# Predictions of a model fitted to DFT for materials that may not exist

According to ML-DFT-r2SCAN, LaEr3S2O4 (space group C2/c) has a clamped-ion dielectric permittivity ε(∞) of 4.96. According to ML-r²SCAN+rVV10, the (210) surface plane of LaSeF (lanthanum fluoride selenide) (space group Pnma, no. 62) has a surface formation energy of 0.73 J m⁻². At the ML-PBEsol+U level, Ga₂BaSiO₆ (space group C2/c, no. 15) shows a total (electronic + ionic) dielectric constant of 9.5. At the ML-r²SCAN+rVV10 level, amorphous SiAlBOx (Si:Al:B = 48:41:11) (remark: a learned potential made the glass) shows a ΔE_form of -2.98 eV per atom. According to ML-r²SCAN+rVV10 with HSE06 band edges, cubic CsPbCl₃(110)/rhombohedral KLaO₂(101̄4) has a valence band offset ΔE_v (positive if lower in the substrate) of 0.66 eV. According to ML-r²SCAN+rVV10, a cubic TiN(100)/rhombohedral CuInO₂(112̄0) stack (remark: this method failed a lab check) has a W_sep of 1.59 J m⁻². According to ML-DFT-r2SCAN, amorphous Sb74Ta26 oxynitride with 35% N (remark: a learned potential made the glass) has an energy of formation per atom of -1.46 eV per atom. At the ML-DFT-r2SCAN level, amorphous SiO2/HfO2 with an oxide layer of 75% Ga and 25% Y (remark: a learned potential made the glass; this method failed a lab check; the HfO2 is largely crystalline) shows a threshold-voltage change (ΔV_TH) of -0.034 V. According to ML-r²SCAN+rVV10 with HSE06 band edges, Pt3Sn(111) on HfO2(001) (baddeleyite structure) has an n-type Schottky barrier of 2.17 eV. According to ML-DD-r²SCANH with spin-orbit coupling, Ga2S3 (space group Cc) has an estimated energy band gap of 3.49 eV. According to ML-DFT-r2SCAN, Ni₉Ir₂Nb (space group P4/mmm, no. 123) has a ΔE_f of -0.05 eV per atom. At the ML-DFT-r2SCAN level, Ga₂SnZr₆ (space group P2₁/m, no. 11) shows an estimated energy band gap of 0.00 eV.